Surrogate-model predictions

compound  case  functional  remark  location of ε(-1/-2) above the valence band edge [eV]
fluorite CeO2  N occupying one O site directly beside a single La atom replacing Ce  estimated HSE06  shallow levels aren't counted  1.93